AlOCl (P2/c)
functional: ML-r²SCAN+rVV10
formation enthalpy: -2.7 eV/atom

monoclinic Ir2RuCsAs3 (P21/m, no. 11)
functional: ML-DFT-r2SCAN
formation enthalpy: -0.4 eV/atom

rhombohedral CrNbRu2 (R-3, no. 148)
functional: ML-DFT-r2SCAN
formation enthalpy: -0.1 eV/atom

YScGa8Pt (P21212)
functional: ML-DFT-r2SCAN
formation enthalpy: -0.5 eV/atom